* Cs2GeI2Br4 in I4/mmm: ML-r2SCAN ρ 4.41 g/cm3